Calculated results with some random noise added

wurtzite AlN, Zr on the Al site beside a Ti atom occupying an Al site by approximate HSE06 => complex binding energy, Ti_Al(0) + Zr_Al(0) → Ti_Al–Zr_Al(0) 0.89 eV
W, Ag substituting W and migrating via a W vacancy, bcc by approximate r2SCAN => migration enthalpy (in all three dimensions) 2.13 eV
litharge-type SnO, W atom at an interstitial site in charge state +3, unpaired electrons: 1 by approximate HSE06 (remark: r2SCAN's barrier changed by +0.41 eV from the smaller supercell to the larger, so it may not be converged in the cell's size) => migration barrier (within the (0 0 1) plane) 1.94 eV
rutile TiO2 (P42/mnm), Ga_Ti-V_O pair by approximate HSE06 (remark: sensitive to the host's soft mode) => energy released by the reaction Ga_Ti(-1) + v_O(+1) → Ga_Ti–v_O(0) 0.32 eV
MgO (Fm-3m), Ca_Mg with a neighbouring V_Mg in the -2 charge state, rock-salt by approximate r2SCAN => hopping barrier for long-range diffusion (in all three dimensions) 2.24 eV
rutile GeO2, interstitial H immediately neighbouring one Al atom in place of a host Ge atom by approximate HSE06 => pair binding energy for a Fermi level at the conduction band's bottom 0.5 eV
zinc-blende GaP, interstitial H beside S on the P site by approximate HSE06 => energy released by the reaction S_P(+1) + H_i(-1) → S_P–H_i(0) 0.92 eV
4H-SiC, Si monovacancy in the first coordination shell of the B-on-C substitution by approximate HSE06 (remark: B_C–v_Si(-2) can rearrange into a lower defect; B_C–v_Si can rearrange into a lower defect) => thermodynamic charge transition level (-2/-3) from the valence band 2.32 eV
HfSiO4 (I41/amd), Mn migration by the interstitial mechanism, zircon-type, charge +3, unpaired electrons: 4 by approximate r2SCAN => migration barrier (along [0 0 1]) 0.36 eV
zinc-blende InP, C substituting for P as a nearest neighbour of a vacancy on the P sublattice by approximate HSE06 => ε(+2/0) − E_V 0.08 eV
alpha-Al2O3 (R-3c), Hf_Al-V_O pair by approximate HSE06 (remark: some electrons of Hf_Al(-2) may be the host's own) => binding energy when E_F lies at the conduction band's bottom 3.26 eV
monoclinic ZrO2 (P21/c), Sr occupying one Zr site immediately neighbouring Sr at a site normally held by Zr by approximate HSE06 (remark: the host may rearrange around Sr_Zr–Sr_Zr(0); the host may rearrange around Sr_Zr(0)) => binding energy, neutral complex from neutral partners 1.39 eV
Y3Al5O12 (Ia-3d), Pd migration by the interstitial mechanism, garnet, charge 0 by approximate r2SCAN => rate-limiting migration barrier (in all three dimensions) 0.48 eV
silicon, substitutional boron on the silicon sublattice paired with a platinum atom occupying a silicon site by approximate HSE06 => transition level below conduction band (0/-1) 0.16 eV
wurtzite GaN (P63mc), F atom occupying a N site next to a Li atom occupying a Ga site by approximate HSE06 => binding energy of the pair in charge state +1 2.43 eV
monoclinic HfO2 (P21/c), calcium substituting for hafnium next to sulfur substituting for oxygen by approximate HSE06 (remark: Ca_Hf–S_O(+4) may not be converged; the host may rearrange around Ca_Hf(0)) => complex binding energy for total charge +4 3.28 eV
zinc-blende CdTe, P_Te-V_Cd pair by approximate HSE06 (remark: the host may rearrange around P_Te–v_Cd(+1); P_Te–v_Cd can rearrange into a lower defect; the host may rearrange around P_Te(+1)) => binding energy for P_Te(+1) + v_Cd(0) → P_Te–v_Cd(+1) 1.34 eV
α-Ge, interstitial F next to interstitial F by approximate HSE06 => binding energy for all-neutral constituents 1.49 eV
bixbyite Sc2O3, complex of F substituting for O and a missing O atom by approximate HSE06 => transition level above valence band (+2/+1) 3.97 eV
BAs (F-43m), migration of interstitial Pt, zinc-blende, charge 0 by approximate r2SCAN => migration barrier (in all three dimensions) 0.9 eV
InGaAs2, interstitial Sb with charge +1, ordered zinc-blende by approximate HSE06 (remark: The search reached its limit of time before it had tried every likely hop, so a lower path is likelier than usual) => diffusion barrier (along [1 0 0]) 1.52 eV
Cu2O (Pn-3m), interstitial Zn diffusion, cuprite, charge 0 by approximate r2SCAN => migration energy (in all three dimensions) 0.46 eV
GaAs (F-43m), Li atom at an interstitial site with charge +1, zinc-blende by approximate r2SCAN => kinetic barrier to long-range diffusion (in all three dimensions) 0.14 eV
TiN (Fm-3m), vacancy-mediated Al diffusion, rock-salt, on Ti's site, paired with a vacancy of Ti by approximate r2SCAN (remark: The lowest form has the vacancy as far from the guest as the definition allows, so they may repel, and be kept together only by the definition) => migration enthalpy (in all three dimensions) 4.28 eV